Learned estimates of DFT results.

At the ML-DFT-r2SCAN level, ScTaO4 in P2/c, no. 13 (temperature: 300) shows a κL (avg., isotopically pure, 300 K, r2SCAN-BTE) of 10 W/mK. At the ML-r2SCAN+rVV10 level, CaLa2Te4 in I-42d, no. 122 shows a κL (avg., isotopically pure, 300 K, r2SCAN-BTE) of 1.0 W/mK. According to ML-DFT-r2SCAN, ScGaAl2O6 in Pna2_1, no. 33 (temp. 300 K) has a lattice contribution to thermal conductivity in the isotopically pure limit of 4 W/mK. At the ML-DFT-r2SCAN level, Ba3Tb2O5Cl2 in I4/mmm, no. 139 (temperature: 300) shows a κL (avg., isotopically pure, 300 K, r2SCAN-BTE) of 1.5 W/mK. At the ML-r2SCAN+rVV10 level, Ag2BAlTe4 in I-4, no. 82 (temp. 300 K) shows a lattice contribution to thermal conductivity in the isotopically pure limit of 1.2 W/mK. According to ML-r2SCAN+rVV10, Se3SiP2 in C2/m, no. 12 has a κL (avg., isotopically pure, 300 K, r2SCAN-BTE) of 5 W/mK. At the ML-DFT-r2SCAN level, CdGa4P4Se in C222_1, no. 20 (temp. 300 K) shows a lattice contribution to thermal conductivity in the isotopically pure limit of 15 W/mK. According to ML-r2SCAN+rVV10, AgPb2InTe4 in P21/c has a κL (avg., isotopically pure, 300 K, r2SCAN-BTE) of 0.4 W/mK. According to ML-DFT-r2SCAN, Mg6ZrO8 in Pmc2_1, no. 26 (temp. 300 K) has a lattice contribution to thermal conductivity in the isotopically pure limit of 7 W/mK. According to ML-DFT-r2SCAN, AgZn3AlS5 in P1, no. 1 has a κL (avg., isotopically pure, 300 K, r2SCAN-BTE) of 4 W/mK. According to ML-DFT-r2SCAN, LaZrSbO6 in P312, no. 149 (temperature: 300) has a κL (avg., isotopically pure, 300 K, r2SCAN-BTE) of 6 W/mK. According to ML-DFT-r2SCAN, CaHf4O9 in I-4 (at 300 K) has a lattice contribution to thermal conductivity in the isotopically pure limit of 3.2 W/mK. At the ML-r2SCAN+U level, KLuMnWO6 in P21 (at 300 K) shows a lattice contribution to thermal conductivity in the isotopically pure limit of 2.8 W/mK. At the ML-r2SCAN+U level, GeMo2O5 in Cm, no. 8 (temp. 300 K) shows a lattice contribution to thermal conductivity in the isotopically pure limit of 13 W/mK. At the ML-DFT-r2SCAN level, Cs7LiSn6Au4 in Cmmm, no. 65 (temperature: 300) shows a κL (avg., isotopically pure, 300 K, r2SCAN-BTE) of 0.25 W/mK. At the ML-DFT-r2SCAN level, CrTaO4 in P2/c, no. 13 (temperature: 300) shows a κL (avg., isotopically pure, 300 K, r2SCAN-BTE) of 16 W/mK. At the ML-r2SCAN+rVV10 level, RbBiPb2S in P-1, no. 2 shows a κL (avg., isotopically pure, 300 K, r2SCAN-BTE) of 0.6 W/mK. According to ML-DFT-r2SCAN, MgSeO3 in P2_1/c, no. 14 (temp. 300 K) has a lattice contribution to thermal conductivity in the isotopically pure limit of 6 W/mK. According to ML-DFT-r2SCAN, SrCdSi2N4 in Fmmm, no. 69 has a κL (avg., isotopically pure, 300 K, r2SCAN-BTE) of 7 W/mK. According to ML-r2SCAN+U, Sc2Mo3O12 in Ia-3d, no. 230 (temp. 300 K) has a lattice contribution to thermal conductivity in the isotopically pure limit of 1.2 W/mK. At the ML-r2SCAN+rVV10 level, BaMg2P2 in P-3m1, no. 164 (temp. 300 K) shows a lattice contribution to thermal conductivity in the isotopically pure limit of 7 W/mK. According to ML-r2SCAN+rVV10, MgZn3Se4 in Cmce, no. 64 has a κL (avg., isotopically pure, 300 K, r2SCAN-BTE) of 10 W/mK. At the ML-DFT-r2SCAN level, Ca3(BO3)F3 in P6_3/m, no. 176 (temp. 300 K) shows a lattice contribution to thermal conductivity in the isotopically pure limit of 2.8 W/mK. At the ML-r2SCAN+rVV10 level, Zn3TeS2 in C2 shows a κL (avg., isotopically pure, 300 K, r2SCAN-BTE) of 13 W/mK. At the ML-r2SCAN+rVV10 level, Ag2TaSbO6 in P2_1/c, no. 14 (temperature: 300) shows a κL (avg., isotopically pure, 300 K, r2SCAN-BTE) of 3 W/mK. At the ML-DFT-r2SCAN level, K2Dy2B2TeO10 in P2_1/c, no. 14 (temp. 300 K) shows a lattice contribution to thermal conductivity in the isotopically pure limit of 2.7 W/mK. According to ML-r2SCAN+U, MgFeSi2O6 in C2/c, no. 15 (temp. 300 K) has a lattice contribution to thermal conductivity in the isotopically pure limit of 8 W/mK. At the ML-DFT-r2SCAN level, CsRb3Sc4Se8 in P4/mmm shows a κL (avg., isotopically pure, 300 K, r2SCAN-BTE) of 1.5 W/mK. According to ML-r2SCAN+U, Sr3MgO4 in Pmmm, no. 47 (temp. 300 K) has a lattice contribution to thermal conductivity in the isotopically pure limit of 3.1 W/mK. At the ML-r2SCAN+rVV10 level, MgCd2Se3 in Cc (at 300 K) shows a lattice contribution to thermal conductivity in the isotopically pure limit of 4 W/mK. According to ML-r2SCAN+rVV10, Mg3HgTe4 in I-42m, no. 121 (temperature: 300) has a κL (avg., isotopically pure, 300 K, r2SCAN-BTE) of 2.0 W/mK. At the ML-DFT-r2SCAN level, NASICON-type NaSn2(PO4)3 in R-3, no. 148 shows a κL (avg., isotopically pure, 300 K, r2SCAN-BTE) of 2.0 W/mK.